Every entry in this file is a machine-learned estimate of what the listed functional would return, not a calculated or measured result. Some random noise has been added.

ML-predicted r2SCAN interface segregation energy (lowest-energy interface site minus semiconductor bulk site) for an extra Al atom between lattice sites at an interface site in the EuSi2/SiGe(001) stack (remark: an idealized interface): -2.6 eV.
The predicted bulk-to-interface transfer energy (dopant energy at the best interface site minus that in the semiconductor) for Mg at a site normally held by Ge at the Ge(001) face beneath a layer of WSi2 (MoSi2 type) (remark: an idealized interface), using ML-predicted r2SCAN, is -2.1 eV.
Question: For CuSe2 on Ge(111) with N on the Ge sublattice at the interface (remark: an idealized interface), what is the segregation energy (negative when the best interface site is more stable than a site inside the semiconductor) in ML-predicted r2SCAN? Answer: about -0.9 eV.
In this work, the interface segregation energy (referenced to the dopant inside the semiconductor, negative if the best interface site attracts it) for interstitial S at the junction of EuSi2 and Si(001) (remark: an idealized interface) at the ML-predicted r2SCAN level is -4.59 eV.
Estimated interface segregation energy (lowest-energy interface site minus semiconductor bulk site) for the Ag interstitial located at the Ge(110)/NiSi2 boundary (remark: an idealized interface) (ML-predicted r2SCAN): about -0.93 eV.
The segregation energy per dopant atom that ML-predicted r2SCAN assigns to interstitial N at the interface between amorphous CaO and Si(001) (remark: an idealized interface; a learned potential made the glass) is about -1.4 eV.
In the ML-predicted r2SCAN description of the Ti_i defect at the junction of YCu2 and Ge(001) (remark: an idealized interface), the bulk-to-interface segregation energy is -2.6 eV.
